Machine-learning estimates, not calculations

| Compound | Functional | Remark | Work of separation [J/m²] |
|---|---|---|---|
| P4/nmm InBi(001) on I4/mcm Mo2B(001) | ML-r2SCAN+rVV10 | - | 2.4 |
| film of hexagonal Nb3Te4(10-10) on α-SrTa2O6(100) | ML-r2SCAN+rVV10 | this method failed a lab check: work of separation | 1.2 |
| film of B2 TiTc(111) on trigonal CaZn2P2(10-11) | ML-r2SCAN+rVV10 | this method failed a lab check: work of separation | 2.3 |
| film of tetragonal FeNi(100) on cubic Mo3Si(111) | ML-r2SCAN+rVV10 | - | 5.1 |
| film of fcc Ac(111) on InSe(0001) (P6_3/mmc) | ML-r2SCAN+rVV10 | this method failed a lab check: work of separation | 1.7 |
| film of cubic ZrRu(110) on hexagonal PbI2(0001) | ML-r2SCAN+rVV10 | this method failed a lab check: work of separation | 1.2 |
| I4/mcm CuAl2(101) on Fm-3m LiBr(100) | ML-r2SCAN+rVV10 | this method failed a lab check: work of separation | 0.3 |
| film of fcc Pb(110) on tetragonal Zr9S2(101) | ML-r2SCAN+rVV10 | - | 2.4 |
| P63/mcm Hf5Si3(10-10) on P-43m Cu3NbS4(110) | ML-r2SCAN+rVV10 | this method failed a lab check: work of separation | 2.6 |
| Fm-3m Ag(100) on Pnma SrZnO2(001) | ML-r2SCAN+rVV10 | this method failed a lab check: work of separation | 1.2 |
| film of cubic MgPd(110) on bcc Ta(110) | ML-r2SCAN+rVV10 | - | 3.3 |
| I4/mmm Sr3Ti2O7(001) on F-43m InAs(100) | ML-r2SCAN+rVV10 | - | 0.6 |